Estimated by a model fitted to DFT

We ran estimated r2SCAN+rVV10 on Li(110) on orthorhombic perovskite-structured SrHfO₃(001) (remark: this method failed a lab check: a work of adhesion's change between two substrates) and found that its W_sep is 1.2 J m-2.
When Zn(0001) on Ti-ended 211 MAX-structured Ti₂GaC(0001) is calculated with estimated r2SCAN+rVV10 (remark: this method has passed no lab check, and failed one on pairs that react), the W_sep is 3.5 J m-2.
We ran estimated r2SCAN+rVV10 on TaBO₄(100) [I4₁/amd] with a Nb₂AlC(0001) [P6₃/mmc] overlayer (remark: this method failed a lab check: work of separation) and found that its W_sep is 2.6 J m-2.
We ran estimated r2SCAN+rVV10 on Se(10-10) [P3₁21] with a NdB₆(111) [Pm-3m] overlayer (remark: this method failed a lab check: work of separation) and found that its W_sep is 1 J m-2.
We ran estimated r2SCAN+rVV10 on TiS₂(0001) [P-3m1] with a SrZnO₂(001) [Pnma] overlayer and found that its W_sep is 0.6 J m-2.
When P213 FeSi(100) on P3m1 CuScS2(11-20) is calculated with estimated r2SCAN+rVV10, the W_sep is 2 J m-2.
When P63/mcm Y5Ge3(10-10) on Fm-3m PbS(100) is calculated with estimated r2SCAN+rVV10 (remark: this method failed a lab check: work of separation), the W_sep is 2.4 J m-2.
We ran estimated r2SCAN+rVV10 on CoSn(20-21) [P6/mmm] with a TaN(11-20) [P-6m2] overlayer and found that its W_sep is 3.1 J m-2.
When Im-3m Mo(100) on P-3m1 ZrTe2(0001) is calculated with estimated r2SCAN+rVV10, the W_sep is 1.8 J m-2.
We ran estimated r2SCAN+rVV10 on La(111) on La-ended X1 oxyorthosilicate-structured La₂SiO₅(010) (remark: this method failed a lab check: a work of adhesion's change between two substrates) and found that its W_sep is 1.3 J m-2.
We ran estimated r2SCAN+rVV10 on Sr₂NBr(0001) [R-3m] with a Co₂MnGe(110) [Fm-3m] overlayer (remark: this method failed a lab check: work of separation) and found that its W_sep is 0.4 J m-2.
We ran estimated r2SCAN+rVV10 on Sn(100) on scheelite-structured CaMoO₄(112) (remark: this method failed a lab check: a work of adhesion's change between two substrates) and found that its W_sep is 0.4 J m-2.
When P21/c Pd7Se2(001) on P63/mmc MoS2(0001) is calculated with estimated r2SCAN+rVV10 (remark: this method failed a lab check: work of separation), the W_sep is 0.7 J m-2.
When Cmcm TiSi2(021) on P2/c YTaO4(010) is calculated with estimated r2SCAN+rVV10 (remark: this method failed a lab check: work of separation), the W_sep is 0.6 J m-2.
We ran estimated r2SCAN+rVV10 on Cmcm ScGe(010) on P3121 BaZnO2(10-10) (remark: this method failed a lab check: work of separation) and found that its W_sep is 1.6 J m-2.
We ran estimated r2SCAN+rVV10 on Cr₅B₃(101) [I4/mcm] with a Zr₃O(10-11) [R-3c] overlayer and found that its W_sep is 5.2 J m-2.
When Ni₃Sn₄(20-1) [C2/m] with an Al(110) [Fm-3m] overlayer is calculated with estimated r2SCAN+rVV10, the W_sep is 2.3 J m-2.
When Ag₂ZnSnS₄(001) [I-42m] with a HfIr₃(100) [Pm-3m] overlayer is calculated with estimated r2SCAN+rVV10 (remark: this method failed a lab check: work of separation), the W_sep is 2.6 J m-2.
When Ru(0001) on PbWO4(001) (scheelite structure) is calculated with estimated r2SCAN+rVV10 (remark: this method failed a lab check: a work of adhesion's change between two substrates), the W_sep is 1.2 J m-2.
When HfO₂(001) [Pbca] with a Zr₉S₂(001) [I4₁/amd] overlayer is calculated with estimated r2SCAN+rVV10 (remark: this method failed a lab check: work of separation), the W_sep is 2.6 J m-2.
When MgTa₂O₆(100) [P4₂/mnm] with a TiC(100) [Fm-3m] overlayer is calculated with estimated r2SCAN+rVV10 (remark: this method failed a lab check: work of separation), the W_sep is 1.3 J m-2.
When RbO(001) [Immm] with a ScGe₂(021) [Cmcm] overlayer is calculated with estimated r2SCAN+rVV10 (remark: this method failed a lab check: work of separation), the W_sep is 0.4 J m-2.
We ran estimated r2SCAN+rVV10 on MgGeN₂(100) [Pna2₁] with a NiTe₂(0001) [P-3m1] overlayer (remark: this method failed a lab check: work of separation) and found that its W_sep is 0.9 J m-2.
We ran estimated r2SCAN+rVV10 on ZrS₃(001) [P2₁/m] with a W₂C(010) [Pbcn] overlayer (remark: this method failed a lab check: work of separation) and found that its W_sep is 2.1 J m-2.
When P4/mmm CuAu(110) on I4/mmm Rb2HgO2(001) is calculated with estimated r2SCAN+rVV10 (remark: this method failed a lab check: work of separation), the W_sep is 0.4 J m-2.
We ran estimated r2SCAN+rVV10 on TmAu(111) [Pm-3m] with a Zr₂Si(101) [I4/mcm] overlayer and found that its W_sep is 2.8 J m-2.
When CuBSe₂(101) [I-42d] with a V₂GaC(0001) [P6₃/mmc] overlayer is calculated with estimated r2SCAN+rVV10 (remark: this method failed a lab check: work of separation), the W_sep is 2.8 J m-2.
When La(111) on MoB(110) (α-MoB structure) is calculated with estimated r2SCAN+rVV10 (remark: this method has passed no lab check, and failed one on pairs that react), the W_sep is 3.1 J m-2.
When TiB₂(10-12) [P6/mmm] with a RuO₂(110) [P4₂/mnm] overlayer is calculated with estimated r2SCAN+rVV10, the W_sep is 5.1 J m-2.
We ran estimated r2SCAN+rVV10 on CoAl(110) on delafossite-structured PdCoO₂(01−12) (remark: this method has passed no lab check, and failed one on pairs that react) and found that its W_sep is 2.7 J m-2.
When Fd-3m YPt2(110) on Fd-3m LuIr2(110) is calculated with estimated r2SCAN+rVV10, the W_sep is 4.6 J m-2.
When NiAl(110) on MgB-ended aluminium diboride-structured MgB₂(10−14) is calculated with estimated r2SCAN+rVV10 (remark: this method has passed no lab check, and failed one on pairs that react), the W_sep is 2.3 J m-2.